These calculated values have been blurred a little, so none is exact.

The approximate hybrid DFT (HSE06) data give the ΔEm for 3D migration for Wᵢ diffusion in zinc monosulfide (ZnS) (F-43m, no. 216, zinc-blende, net charge 0) (remark: The program warned of excitonic_instability at the lowest form or on the highest hop, so an electronic state may not be the lowest; At the highest saddle the closed shell isn't the lowest electronic state; If the spin changes on the way, to 4 unpaired electrons, the barrier in r2SCAN could be as low as 0.61 eV; If the spin changes on the way, to 4 unpaired electrons, the barrier in HSE06 could be as low as 0.64 eV; If the spin changes on the way, to 2 unpaired electrons, the barrier in r2SCAN in the smaller cell could be as low as 0.98 eV) as about 1.75 eV.
In this work, the band offset CBM(GaSb) − CBM(In₀.₁₈₇₅Al₀.₈₁₂₅As₀.₀₆₂₅Sb₀.₉₃₇₅) for the In₀.₁₈₇₅Al₀.₈₁₂₅As₀.₀₆₂₅Sb₀.₉₃₇₅/GaSb interface, pseudomorphic on GaSb(001) at the approximate HSE06+SOC level is -0.62 eV.
Approximate PBE0 (2-/0) charge transition level below the CBM for the Si-Si pair (Si_Al–Si_Al) in aluminium nitride (AlN) (remark: at or just beyond a band edge in HSE06): -0.3 eV.
What does approximate hybrid DFT (HSE06) give for the migration barrier along [0 0 1] of Sbᵢ diffusion in trisilicon tetranitride (Si₃N₄) (P6₃/m, no. 176, β-phase, singly positive)? about 0.8 eV.
